Machine-learning estimates for materials that may not exist:

Calculations on amorphous 46HfO₂-39ZnO-15WO₃ (mol%) with ML-r2SCAN+rVV10 (remark: a learned potential made the glass) yield a dens. of 7.73 g/cc. With ML-r²SCAN, we obtain for amorphous Si₀.₇₂B₀.₂₂Al₀.₀₆O₀.₂₆₆N₁.₀₆₃ (remark: a learned potential made the glass) a total dielectric constant (electronic + ionic) of 7.42. Calculations on the orthorhombic Ir₆ZnRu₅ (010) surface (#65) with an ML model of the study of adsorption in HSE06+D4 (starting from r2SCAN+rVV10's structures) yield a CO adsorption energy (HSE06+D4) of -2.16 eV. Calculations on the (110) surface of Ba2LaBiS6 (C2/m) (from the bulk band edges) with ML-HSE yield a valence band maximum below the vacuum level of 5.23 eV. Calculations on Fm-3m Rh(100) on P21/m Zn3Mo2O9(10-2) with ML-r2SCAN+rVV10 (remark: this method failed a lab check) yield a work per unit area to separate the interface into two free surfaces of 1.32 J/m². With ML-r²SCAN, we obtain for tetragonal Ce₂Hf₉Zr₃Ti₆O₄₀ (#111) a shear modulus of 71 GPa. With ML-r2SCAN+U, we obtain for triclinic MnGe₂B₂O₈ (#2) a shear modulus of 77 GPa. Calculations on rhombohedral Th₃InH₆I₆Cl (#166) with ML-r2SCAN+rVV10 yield a compression modulus of 21.1 GPa.